# Properties predicted by machine learning for known or invented materials (not calculations)

ML-r2SCAN+rVV10 gives NiSn2Te3 (space group P4/mmm) a predicted energy band gap of 0.00 eV.
ML-DFT (r2SCAN) predicts that Vac_{La}^{0} in orthorhombic LaIr8O7 (space group Cmmm, orthorhombic) (La-rich) has a defect formation enthalpy ΔH_f of 7.76 eV.
ML-RPBE predicts that a (11-20)-oriented surface of rhombohedral La3Pd5Si (space group R3m, rhombohedral) has a RPBE adsorption energy of H of -0.48 eV.
an ML model of the study of adsorption in HSE06 (starting from r2SCAN's structures) predicts that a (10-2)-oriented surface of monoclinic NbFeSbRh3 (space group P2/m, monoclinic) has an E_ad of H using HSE06 of -0.74 eV.
ML-DFT (r2SCAN) gives orthorhombic Sc3Cu2Zn9 (space group Immm, orthorhombic) a predicted energy band gap of 0.00 eV.
ML-DFT (r2SCAN) predicts that a-Al2O3 with a RhMo overlayer (remark: a learned potential made the glass; this method failed a lab check) has an effective metal work function of 4.37 eV.
ML-r2SCAN+rVV10 predicts that orthorhombic RbCuBeTe2 (space group C222_1, orthorhombic) has a predicted energy band gap of 1.77 eV.
ML-r2SCAN with HSE06 band edges gives Cl_{O} in monoclinic La3SbO3 (space group C2/m, monoclinic) (remark: further charges may be stable) an ε(+1/0) − E_v of 0.52 eV.
ML-r2SCAN+rVV10 predicts that B–Al–O glass (27.2 at.% B, 12.8 at.% Al and 60 at.% O) (remark: a learned potential made the glass) has a volumetric mass density of 2.19 g/cm^3.
ML-DD-RSH-CAM with spin-orbit coupling gives monoclinic Ga6SnO10F2 (space group C2/m, monoclinic) a predicted energy band gap of 6.03 eV.
ML-DFT (r2SCAN) predicts that tetragonal CuAlGeS4 (space group I-4, tetragonal) has a high-frequency dielectric constant ε_∞ (r2SCAN) of 6.25.
ML-r2SCAN+rVV10 gives hexagonal Ti5Si3(10-10) covered by fcc Pt(111) (remark: this method failed a lab check) a work of separation of 5.94 J/m^2.
ML-r2SCAN with HSE06's shift gives P–Si–Al–O glass (19.09 at.% P, 10.3 at.% Si, 0.91 at.% Al and 69.7 at.% O) (remark: a learned potential made the glass; this method failed a lab check) a predicted Tauc band gap of 7.57 eV.
ML-hybrid DFT (HSE06) predicts that monoclinic Ca3Sn2O7 (space group P2_1/c, monoclinic) has a clamped-ion dielectric permittivity ε(∞) of 3.60.
ML-r2SCAN+rVV10 predicts that tetragonal NaAgBi (space group P4/nmm, tetragonal) has an intraband plasma frequency of 4.65 eV.
ML-r2SCAN+rVV10 gives cubic DyH2(111) covered by cubic NaCl(110) (remark: this method failed a lab check) a work of separation of 0.59 J/m^2.
ML-r2SCAN+rVV10 with HSE06 band edges gives Sn_{B} in hexagonal boron antimonide (space group P6_3mc, hexagonal) (in the growth that favours it most) (remark: further charges may be stable) an energy of defect formation with the Fermi level at the gap centre of 2.60 eV.
ML-DFT (r2SCAN) predicts that a-Al2O3 with a Ta3Sc overlayer, interfacial oxygen 7 nm⁻² (remark: a learned potential made the glass; this method failed a lab check) has an effective metal work function of 3.51 eV.
ML-r2SCAN with HSE06 band edges predicts that Al_{Ge} in trigonal NbSiGeRuAu2O10 (space group P-3, trigonal) (remark: further charges may be stable) has an ε(0/−1) − E_v of 0.43 eV.
ML-DFT (r2SCAN) gives the (010) surface of Rb2GeCl4 (space group P21/m) a surface energy σ of 0.11 J/m^2.
ML-r2SCAN+rVV10 gives a (10-10)-oriented surface of trigonal Ni2RhSb6 (space group P-31m, trigonal) a vacuum work function of 4.65 eV.
ML-r2SCAN+rVV10 with HSE06 band edges gives Fm-3m RbH(100) on I41/amd TiO2(101) a valence-band edge of the film above that of the substrate of 2.81 eV.
ML-DFT (r2SCAN) predicts that a (010)-oriented surface of orthorhombic Li2Ru2Bi (space group Cmmm, orthorhombic) has a ΔE_OH* (r2SCAN) of -1.30 eV.
ML-r2SCAN with HSE06 band edges predicts that Tl_{C} in tetragonal calcium dicarbide (space group I4/mmm, tetragonal) (in the growth that favours it most) (remark: further charges may be stable) has an energy of defect formation with the Fermi level at the gap centre of 2.63 eV.